Approximate values from a learned model for possibly hypothetical materials (not first-principles results)

With ML-hybrid DFT (HSE06), we obtain for ZrCu₄O₄ (P2₁/c, monoclinic) a predicted band-gap energy of 2.2 eV.
With ML-hybrid DFT (HSE06), we obtain for Ca2Y10Zn3O20 (C2/m) a predicted band-gap energy of 4.5 eV.